ML estimates for real and hypothetical materials.

ML-r2SCAN+rVV10 predicts that Sb(0001)/NbN(110) (remark: this method failed a lab check) has an interfacial work of separation of 1.40 J/m².
ML-r²SCAN predicts that Fe$_{0.68}$Ti$_{0.24}$Sc$_{0.08}$ amorphous alloy (remark: a learned potential made the glass) has a density ρ of 6.33 g/cm³.
ML-r²SCAN gives TaZnAl2 in P4/mmm a plasma frequency ω$_p$ of 6.29 eV.
ML-PBEsol predicts that the (001) surface of Ta4WC5 in I4/m has a surface energy per unit area of 1.71 J/m².